{"formula": "Na (110)/WO3 (−101)", "xc": "ML-r2SCAN+rVV10", "remark": "this method failed a lab check", "work of interfacial separation per unit area [J/m2]": 1.8}
{"formula": "cubic Si3Sb4", "sg": "P-43m", "xc": "ML-r2SCAN+rVV10", "m_e* [m₀]": 0.3}
{"formula": "Cmcm CrB (010)/Fd-3m ScNi2 (110) interface", "xc": "ML-r2SCAN+rVV10", "remark": "this method failed a lab check", "interface separation energy [J/m2]": 4.8}
{"formula": "Nb4GaTe7Se4", "sg": "P1", "xc": "ML-r2SCAN+D4", "ΔH_f [eV per atom]": -0.6}